Output of a DFT surrogate for known or invented materials (not simulated directly):

- CdBe3Te4 [I-42m], (102) slab: ML-r²SCAN surface energy per unit area 0.34 J/m^2